# Estimates from a network trained on simulations (not simulated directly)

[ML-r2SCAN+rVV10 on a learned potential's paths] Cs₄CaH₄S (I4/m), diffusion of interstitial hydrogen, ion charge: 2, path: the easiest: migration energy ΔEm = 0.5 eV